Machine-learning estimates, not calculations

monoclinic HfO2, substitutional Y on the Hf site adjacent to one Se atom in place of a host O atom
functional: ML-HSE06
energy gain upon Se_O(+2) + Y_Hf(-1) → Se_O–Y_Hf(+1): 0.75 eV